Machine-learning estimates, not calculations

With ML-DFT-HSE06, we obtain for a N–Be defect pair (N_i–Be_Si) in 4H-SiC (remark: shallow levels aren't counted) a transition level ε(-/2-) measured from the VBM of 2.58 eV.
Calculations on a Ni–Nb defect pair (Ni_i–Nb_Ge) in argutite (GeO2) with ML-predicted DFT-HSE06 (remark: shallow levels aren't counted) yield a transition level ε(2+/+) measured from the VBM of 2.48 eV.
Calculations on a Co–As defect pair (Co_C–As_C) in diamond (C) with ML-DFT-HSE06 (remark: shallow levels aren't counted) yield a transition level ε(2+/+) measured from the VBM of 0.31 eV.
With estimated DFT-HSE06, we obtain for a pair made of a vanadium interstitial and a Si vacancy in beta-Si3N4 [P6_3/m, #176] (remark: shallow levels aren't counted) a transition level ε(2+/+) measured from the VBM of 0.05 eV.
With ML-predicted DFT-HSE06, we obtain for a pair made of a vanadium interstitial and a Hf-for-Cd substitution in zinc-blende CdTe [F-43m, #216] (remark: shallow levels aren't counted) a transition level ε(2+/+) measured from the VBM of 1.25 eV.
With ML-estimated DFT-HSE06, we obtain for a Li–Fe defect pair (Li_i–Fe_i) in wurtzite GaN [P6_3mc, #186] (remark: shallow levels aren't counted) a transition level ε(3+/2+) measured from the VBM of 0.48 eV.
With ML-DFT-HSE06, we obtain for a F–Ba defect pair (F_i–Ba_Zr) in monoclinic ZrO2 [P2_1/c, #14] (remark: shallow levels aren't counted) a transition level ε(-/3-) measured from the VBM of 2.28 eV.
Calculations on a Fe–Ta defect pair (Fe_i–Ta_Ti) in rutile TiO2 [P4_2/mnm, #136] with ML-predicted DFT-HSE06 (remark: shallow levels aren't counted) yield a transition level ε(2+/+) measured from the VBM of 2.99 eV.
With ML-estimated DFT-HSE06, we obtain for C on O's site next to Cd on Si's site in α-quartz SiO2 [P3221] (remark: shallow levels aren't counted) a transition level ε(-/2-) measured from the VBM of 5.63 eV.
With ML-predicted DFT-HSE06, we obtain for an O–La defect pair (O_i–La_Hf) in ferroelectric orthorhombic HfO2 (remark: shallow levels aren't counted) a transition level ε(2+/+) measured from the VBM of 0.61 eV.
Calculations on a Te–Re defect pair (Te_O–Re_Ga) in β-Ga2O3 with ML-predicted DFT-HSE06 (remark: shallow levels aren't counted) yield a transition level ε(7+/6+) measured from the VBM of 0.09 eV.
With ML-estimated DFT-HSE06, we obtain for a H–Cr defect pair (H_i–Cr_i) in zinc-blende AlAs [F-43m, #216] (remark: shallow levels aren't counted) a transition level ε(2+/+) measured from the VBM of 0.12 eV.
Calculations on Re on Si's site next to Sb on Hf's site in HfSiO4 [I41/amd] with estimated DFT-HSE06 (remark: shallow levels aren't counted) yield a transition level ε(2-/3-) measured from the VBM of 6.61 eV.
Calculations on a Co–C defect pair (Co_i–C_Si) in diamond cubic Si [Fd-3m, #227] with ML-DFT-HSE06 (remark: shallow levels aren't counted) yield a transition level ε(+/0) measured from the VBM of 0.9 eV.
Calculations on C on O's site next to interstitial Cu in α-Al2O3 [R-3c] with ML-predicted DFT-HSE06 (remark: shallow levels aren't counted) yield a transition level ε(6+/5+) measured from the VBM of 0.63 eV.
With ML-DFT-HSE06, we obtain for a W–Ga defect pair (W_Sr–Ga_Sr) in antiferrodistortive SrTiO3 (remark: shallow levels aren't counted) a transition level ε(5+/4+) measured from the VBM of 1.88 eV.
Calculations on a Zn–Ga defect pair (Zn_Hf–Ga_Hf) in HfZrO4 [Pc, #7] (compositionally ordered alloy) with ML-DFT-HSE06 (remark: shallow levels aren't counted) yield a transition level ε(0/-) measured from the VBM of 1.08 eV.
Calculations on a N–Mg defect pair (N_i–Mg_La) in hexagonal La2O3 [P-3m1, #164] with ML-DFT-HSE06 (remark: shallow levels aren't counted) yield a transition level ε(2+/+) measured from the VBM of 1.69 eV.
With ML-DFT-HSE06, we obtain for a N–Sr defect pair (N_i–Sr_Al) in 2H-AlN (remark: shallow levels aren't counted) a transition level ε(2-/4-) measured from the VBM of 5.29 eV.
Calculations on a Re–Mo defect pair (Re_W–Mo_W) in 2H-WSe2 [P6_3/mmc, #194] with ML-estimated DFT-HSE06 (remark: shallow levels aren't counted) yield a transition level ε(+/0) measured from the VBM of 1.06 eV.
With ML-predicted DFT-HSE06, we obtain for a P–Li defect pair (P_O–Li_Ga) in InGaZnO4 [P2/m, #10] (compositionally ordered alloy) (remark: shallow levels aren't counted) a transition level ε(3+/+) measured from the VBM of 1.63 eV.
Calculations on Sr on La's site next to interstitial F in rhombohedral LaAlO3 [R-3c] with ML-estimated DFT-HSE06 (remark: shallow levels aren't counted) yield a transition level ε(-/2-) measured from the VBM of 1.15 eV.
Calculations on Au on Ge's site next to In on Ge's site in diamond-cubic Ge [Fd-3m] with ML-DFT-HSE06 (remark: shallow levels aren't counted) yield a transition level ε(0/-) measured from the VBM of 0.16 eV.